Estimated by a model fitted to DFT

surrogate r2SCAN+rVV10 run on Pb(001) on In2O3(11−20) (corundum structure) (remark: this method failed a lab check: a work of adhesion's change between two substrates) finished: work of separation = 0.76 J/m²
surrogate r2SCAN+rVV10 run on CuAu₃ (110)/nickel(II) sulfide (112̄0) junction finished: work of separation = 1.59 J/m²
surrogate r2SCAN+rVV10 run on F-43m ErAuSn(110) on Fm-3m NaF(100) finished: work of separation = 0.7 J/m²
surrogate r2SCAN+rVV10 run on magnesium metagermanate (111̄)/calcium orthogermanate (100) junction finished: work of separation = 1.19 J/m²
surrogate r2SCAN+rVV10 run on Fd-3m ScNi2(110) on Fm-3m LiBr(100) (remark: this method failed a lab check: work of separation) finished: work of separation = 0.78 J/m²
surrogate r2SCAN+rVV10 run on TaIr₃ (100)/β-Co (111) junction finished: work of separation = 5.25 J/m²
surrogate r2SCAN+rVV10 run on rhodium silicide (100)/tungsten mononitride (0001) junction finished: work of separation = 4.44 J/m²
surrogate r2SCAN+rVV10 run on nickel antimonide (101̄0)/zirconium diboride (112̄0) junction finished: work of separation = 2.08 J/m²
surrogate r2SCAN+rVV10 run on Pm-3m TiTc(100) on P42/nmc HfO2(001) (remark: this method failed a lab check: work of separation) finished: work of separation = 1.97 J/m²
surrogate r2SCAN+rVV10 run on Fm-3m HoN(100) on Fd-3m MgIn2S4(100) finished: work of separation = 0.7 J/m²
surrogate r2SCAN+rVV10 run on tantalum digermanide (0001)/tantalum nitride (101̄0) (P6̄2m) junction finished: work of separation = 3.8 J/m²
surrogate r2SCAN+rVV10 run on actinium (100)/Ca₃Ti₂O₇ (100) junction (remark: this method failed a lab check: work of separation) finished: work of separation = 1.49 J/m²
surrogate r2SCAN+rVV10 run on Pt₃Sn (111) bonded to tantalum hemicarbide (0001) (anti-CdI2 type) (remark: this method has passed no lab check, and failed one on pairs that react) finished: work of separation = 4.91 J/m²
surrogate r2SCAN+rVV10 run on hafnium dihydride (112)/nickel monosilicide (011) junction finished: work of separation = 3.21 J/m²
surrogate r2SCAN+rVV10 run on Fd-3m YIr2(110) on Fd-3m La2Zr2O7(110) (remark: this method failed a lab check: work of separation) finished: work of separation = 1.24 J/m²
surrogate r2SCAN+rVV10 run on P42/mnm MoO2(001) on P63/mmc Dy(10-11) finished: work of separation = 3.87 J/m²
surrogate r2SCAN+rVV10 run on thorium dioxide (111)/BaCu₂S₂ (101) junction finished: work of separation = 0.6 J/m²
surrogate r2SCAN+rVV10 run on R3m GeTe(11-20) on R-3m CuGaO2(01-12) finished: work of separation = 0.65 J/m²
surrogate r2SCAN+rVV10 run on ScPd₃ (100)/zirconium tritelluride (001) junction finished: work of separation = 1.95 J/m²
surrogate r2SCAN+rVV10 run on niobium diboride (112̄0)/V₂GaC (0001) junction finished: work of separation = 4.91 J/m²
surrogate r2SCAN+rVV10 run on zinc cyanamide (100)/ruthenium diarsenide (010) junction finished: work of separation = 0.67 J/m²
surrogate r2SCAN+rVV10 run on titanium trialuminide (101)/rhombohedral gallium oxide (0001) junction (remark: this method failed a lab check: work of separation) finished: work of separation = 2.27 J/m²
surrogate r2SCAN+rVV10 run on Nb₅Se₄ (110)/cubic germanium telluride (111) junction (remark: this method failed a lab check: work of separation) finished: work of separation = 0.81 J/m²
surrogate r2SCAN+rVV10 run on Co₂MnGa (110)/cobalt digermanide (111) junction finished: work of separation = 3.07 J/m²